Calculated results with some random noise added

Formula; Space group; System; Method; Remark; Result
monoclinic HfO2; -; S_O substitution next to tungsten on the hafnium site; approximate HSE06; "S_O–W_Hf(+6) may not be converged; the host may rearrange around S_O–W_Hf(+6); a level of S_O–W_Hf may be missing"; stabilization energy of the pair in S_O(+4) + W_Hf(+2) → S_O–W_Hf(+6) -1.33 eV
HfZrO4; Pc; nearest-neighbor pair of a Mg_Hf substitution and C replacing an O atom, an ordered alloy; approximate HSE06; -; position of the -2/-4 level above the VBM 4.07 eV
monoclinic Ga2O3; -; In on Ga's site next to Li on Ga's site; approximate HSE06; the host may rearrange around In_Ga–Li_Ga(+1); transition level above valence band (+1/0) 1.03 eV
4H-SiC; -; one Si atom in place of a host C atom adjacent to an extra C atom between lattice sites; approximate HSE06; -; energy released by the reaction Si_C(0) + C_i(0) → Si_C–C_i(0) 1.42 eV
BN; F-43m; O on N's site next to Si on B's site; approximate HSE06; -; binding energy (positive if they attract) (Fermi level at mid-gap) -0.99 eV
wurtzite GaN; -; Mn on the Ga site paired with an extra, interstitial Li atom; approximate HSE06; -; reaction energy gain for Mn_Ga(0) + Li_i(+1) → Mn_Ga–Li_i(+1) 0.45 eV
α-Al2O3; -; nearest-neighbour configuration of Hf occupying one Al site and the C_O substitutional defect; approximate HSE06; "C_O–Hf_Al(+7) may not be converged; the host may rearrange around C_O–Hf_Al(+7); C_O(+6) may not be converged"; pair binding energy at total charge +7 -1.24 eV
α-quartz SiO2; -; B_Si-F_i complex; approximate HSE06; "B_Si–F_i(0) can rearrange into a lower defect; B_Si–F_i can rearrange into a lower defect; F_i can rearrange into a lower defect"; binding energy with pair and constituents neutral 2.35 eV
monoclinic ZrO2; -; Sc substituting for Zr next to Ti on the Zr site; approximate HSE06; -; association energy for Sc_Zr(0) + Ti_Zr(0) → Sc_Zr–Ti_Zr(0) -0.35 eV